Estimates for ideal, clean interfaces

| compound | method | remark | ideal work of separation [J/m^2] |
|---|---|---|---|
| film of Tl(10-10) [P6_3/mmc] on BiVO4(010) [C2/c] | ML-estimated r2SCAN+rVV10 | this method failed a lab check: work of separation | 0.6 |